Machine-learning estimates, not calculations

formula & space group & system & method & remark & result \\
\hline
θ-Al2O3 & - & arsenic diffusing interstitially, q=+5 & estimated r2SCAN & - & migration barrier 2.15 eV \\
GaN (gallium nitride) & - & Ag_{Ga}–Fe_{Ga} pair & ML-estimated HSE06 & - & pairing energy (E_F at the VBM, isolated defects minus complex) 0.32 eV \\
zinc-blende GaAs & F-43m & Se on As's site next to a vacancy of As & surrogate HSE06 & shallow levels aren't counted & charge-state transition level (0/+2) referenced to the VBM 0.48 eV \\
3C-SiC & - & O_{C}–Sb_{Si} pair & ML-estimated HSE06 & - & pairing energy (O_{C}⁺² + Sb_{Si}⁺¹ -> (O_{C}–Sb_{Si})⁺³, isolated defects minus complex) -1.4 eV \\
beta-Ga2O3 & C2/m & As on Ga's site next to S on O's site & ML-estimated HSE06 & - & pairing energy (As_{Ga}⁺² + S_{O}⁰ -> (As_{Ga}–S_{O})⁺², isolated defects minus complex) 0.15 eV \\
rutile SnO2 & - & complex formed by Re incorporated on the Sn sublattice and S incorporated on the O sublattice & ML-HSE06 & shallow levels aren't counted & charge-state transition level (+1/+2) referenced to the VBM 2.14 eV \\
Si & - & B_{Si}–Ga_{Si} pair & ML-predicted HSE06 & - & pairing energy (B_{Si}⁻¹ + Ga_{Si}⁻¹ -> (B_{Si}–Ga_{Si})⁻², isolated defects minus complex) -0.45 eV \\
α-quartz SiO2 & - & As_{O}–Ga_{Si} pair & ML-estimated HSE06 & - & pairing energy (As_{O}⁺¹ + Ga_{Si}⁻¹ -> (As_{O}–Ga_{Si})⁰, isolated defects minus complex) 2.24 eV \\